Estimated by a model fitted to DFT

## monoclinic HfO2, Fe atom at an interstitial site next to a H atom at an interstitial site
ML-predicted HSE06 results
remark: shallow levels aren't counted
ε(-2/-3) − E_V: 5.67 eV